Predictions of a model fitted to DFT for real and hypothetical materials.

At the ML-r2SCAN+rVV10 level, FeSe3TeTl2 (No. 1) shows a vibrational free energy (1000 K) of -554 meV/atom.